{"formula": "AsVGeO6", "sg": "#102", "xc": "ML-r2SCAN+U", "Poisson's ratio": 0.271}
{"formula": "SrCa2Pt7B2", "sg": "#166", "xc": "ML-r2SCAN meta-GGA", "minimum unscreened plasma energy over polarizations [eV]": 2.68}